Surrogate-model predictions for known or invented materials (not calculations).

[ML-r2SCAN] Ti13Al2Bi3Mo2C17(10-10) surface in P31m, no. 157: direction-averaged surface stress (tensile positive) = 1.09 N/m
[ML-r2SCAN shifted to the HSE06 gap] ordered BaZn0.5Mg0.5SbF7 in P-1, no. 2: estimated optical absorption onset relative to E_g = 0.096 eV
[ML-r2SCAN+rVV10] ordered Hg0.5Mg0.5S in I-42d, no. 122, T/K = 300: percentage share of four-phonon interactions in the scattering of heat-conducting phonons = 32.5
[ML-r2SCAN] Mg4Sc3Zn3Pd4 in P-31m, no. 162: ρ_0λ along the best axis = 13.0 ×10⁻¹⁶ Ω m²
[ML-r2SCAN+rVV10] fcc Al (100)/hexagonal TaSi2 (10-10) stack: CPD = 0.43 eV
[ML-r2SCAN] SrIrCuGe2 in I-4m2, no. 119: interband contribution to ε_2 at 1.25 eV = 14.9
[ML-r2SCAN+rVV10] Bi2Sb2S3 in R-3m, no. 166: T_D derived from the average phonon frequency = 252 K
[ML-r2SCAN] La8Al28NiPt3 in P-3m1, no. 164: perceptual lightness L* = 81.5
[ML-r2SCAN] FrBe4As3 in P4/mmm, no. 123: electron effective mass along [001] = 1.05 m_e
[ML-r2SCAN+U] Eu3Rh8C6 in Fmmm, no. 69: mean-field transition temperature T_MF = 47 K
[ML-r2SCAN+rVV10] P63/mmc SrCuAs(11-20) on Pmn21 AgCd2GaS4(110): interface dipole barrier = -1.09 eV
[ML-r2SCAN+U] NiNb2O6 in C2/m, no. 12: B/G = 2.23
[ML-r2SCAN] MgSnGe in P6_3/mmc, no. 194: estimated energy gap including spin-orbit interaction = 0.00 eV
[ML-r2SCAN+rVV10] Fd-3m LaRh2(111) on Pm-3m PbTiO3(100): shortest film–substrate distance = 2.23 Å
[ML-r2SCAN and HSE06] Lu3AlGeS7 in P63: maximum thickness-shear electromechanical coupling coefficient k² = 3.3 %
[ML-r2SCAN+U and HSE06] V10Si3O16 in R-3m, no. 166: ionic permittivity = 4.11
[ML-r2SCAN] Ca2Ni6As5 in I4/mmm, no. 139: perceptual lightness L* = 73.3
[ML-r2SCAN] ZnIr2 in P6_3/mmc, no. 194: interband contribution to ε_2 at 2 eV = 29.6
[ML-r2SCAN+U] MnScO3 in P2_1/m, no. 11: speed of longitudinal sound waves = 7.37 km/s
[ML-r2SCAN+rVV10] Rb6IBr2Cl3 in C2/m, no. 12: cohesive energy per atom with spin-orbit coupling (SOC) = 3.11 eV per atom
[ML-r2SCAN+rVV10 with HSE06 band edges] AlGa2As3 in Cc, no. 9, gallium-site vanadium (remark: further charges may be stable): (-/0) charge transition level below the CBM = 0.38 eV
[ML-r2SCAN] Sc2Rh3PtSi4 in P-4m2: −Re(ε)/Im(ε) at a wavelength of 633 nm = 0.13
[ML-r2SCAN with HSE06 band edges] HgGa4P4Se in R3m, no. 160, phosphorus-site carbon, under the most favorable growth conditions for the defect (remark: further charges may be stable): E_f(q = +1, E_F = E_VBM) = 3.62 eV
[ML-r2SCAN+rVV10 and HSE06] Sr5Fe4O11 in Pmn2_1, no. 31: maximum piezoelectric coupling k² for the thickness mode = 0.71 %
[ML-r2SCAN+rVV10 and r2SCAN] Li3As in P6_3/mmc, no. 194: ν of the strongest IR band = 291 1/cm
[ML-r2SCAN] La3Ir7Ga2 in P-6m2, no. 187: Θ_D = 284 K
[ML-r2SCAN] K2Te2O7 in Imma, no. 74, T/K = 300: heat-capacity-weighted mean anharmonic linewidth relative to frequency (%) = 3.84
[ML-r2SCAN+rVV10 and r2SCAN] KNa2Sc3Ge3S12 in I-4c2, no. 120: thin-film piezo coefficient e31f (max.) = 0.332 C/m²
[ML-r2SCAN+U+rVV10] FrUI6 in C2: splitting between the top valence band and the next same-spin band = 0.016 eV
[ML-r2SCAN] Ba2Ag4Zn3Al in P-4m2, no. 115: absorptive part ε_2 of the complex permittivity for 633 nm light = 15.3
[ML-r2SCAN] ordered Ti2Ge0.5Si0.5C in P-6m2, no. 187: T_vis of a 10 nm film = 24.6 %
[ML-r2SCAN] Sr2P3O9(001) surface in P2_1, no. 4: occupied surface-state level above the bulk VBM = 0.381 eV